Values estimated by a neural network for materials that may not exist (not calculations):

With ML-r2SCAN meta-GGA, we obtain for SrBa<sub>3</sub>C<sub>4</sub>O<sub>12</sub> [R-3, rhombohedral] a static dielectric constant of 9.

With ML-r2SCAN meta-GGA, we obtain for Ba<sub>2</sub>CdIrO<sub>6</sub> (barium cadmium iridium oxide) [Fm-3m, cubic] a static dielectric constant of 24.

Calculations on GdAgO<sub>3</sub> (gadolinium silver oxide) [P6<sub>3</sub>cm, hexagonal] with ML-r²SCAN+U and HSE06 yield a static dielectric constant of 12.

Calculations on Fe<sub>3</sub>OF<sub>5</sub> [Cmmm, orthorhombic] with ML-r²SCAN+U and HSE06 yield a static dielectric constant of 9.

Calculations on AgScOTe [P4/nmm, tetragonal] with ML-r2SCAN meta-GGA yield a static dielectric constant of 29.

With ML-r²SCAN0, we obtain for Zn3V2O8 [Cmce] a static dielectric constant of 12.

With ML-r²SCAN and HSE06, we obtain for ThZrCu<sub>2</sub>F<sub>14</sub> (thorium zirconium copper fluoride) [Imma, orthorhombic] a static dielectric constant of 8.

With ML-r²SCAN+U and HSE06, we obtain for Mn<sub>16</sub>Nb<sub>7</sub>VO<sub>36</sub> (manganese niobium vanadium oxide) [P-3c1, trigonal] a static dielectric constant of 21.

With ML-r²SCAN and r²SCAN+rVV10, we obtain for Ba3LaCuAs4 [P2/c] a static dielectric constant of 21.

Calculations on Rb<sub>2</sub>NaAlF<sub>6</sub> (rubidium sodium aluminum fluoride) [Fm-3m, cubic] with ML-r2SCAN meta-GGA yield a static dielectric constant of 5.6.

Calculations on PaV<sub>3</sub>O<sub>6</sub> (protactinium vanadium oxide) [R3, rhombohedral] with ML-r²SCAN, with HSE06's ε∞ yield a static dielectric constant of 19.

With ML-r2SCAN meta-GGA, we obtain for orthorhombic lutetium molybdate a static dielectric constant of 7.

Calculations on Ca2Nb2O7 [Cc] with ML-r2SCAN meta-GGA yield a static dielectric constant of 61.

Calculations on Hf<sub>4</sub>Zr<sub>2</sub>Ti<sub>3</sub>O<sub>18</sub> (hafnium zirconium titanium oxide) [I-4, tetragonal] with ML-r²SCAN+U, with PBEsol+U's ε∞ yield a static dielectric constant of 40.

Calculations on Sc<sub>3</sub>La<sub>2</sub>H<sub>5</sub>O<sub>10</sub> [Cmc2<sub>1</sub>, orthorhombic] with ML-r2SCAN meta-GGA yield a static dielectric constant of 17.

With ML-r2SCAN meta-GGA, we obtain for GdO<sub>2</sub>H<sub>2</sub>Cl [P2<sub>1</sub>/m, monoclinic] a static dielectric constant of 10.